Machine-learning estimates, not calculations

{"compound": "film of anti-ThCr2Si2-type Gd2BiO2 (001) on tetragonal SrS2 (100)", "method": "surrogate r²SCAN+rVV10", "remark": "this method failed a lab check: work of separation", "W_sep [J/m^2]": 2.95}
{"compound": "film of bcc Mo (110) on marcasite-type OsSb2 (010)", "method": "surrogate r²SCAN+rVV10", "remark": "this method failed a lab check: work of separation", "W_sep [J/m^2]": 3.09}
{"compound": "film of monoclinic HfTe3 (001) on tetragonal BaTiO3 (110)", "method": "surrogate r²SCAN+rVV10", "remark": "this method failed a lab check: work of separation", "W_sep [J/m^2]": 0.45}
{"compound": "P4/mmm CoPt(101) on P63/mmc K3Bi(0001)", "method": "surrogate r²SCAN+rVV10", "remark": "this method failed a lab check: work of separation", "W_sep [J/m^2]": 1.1}